Machine-learning estimates, not calculations

When the Ag_Hf-Lu_Hf pair in HfO2 [Pca21] is calculated with surrogate HSE06, the binding energy of the neutral pair is 0.76 eV.
We ran surrogate HSE06 on a complex of C substituting for O and a vacancy on the Al site in θ-Al2O3 (remark: shallow levels aren't counted) and found that its ε(-1/-2) − E_V is 4.17 eV.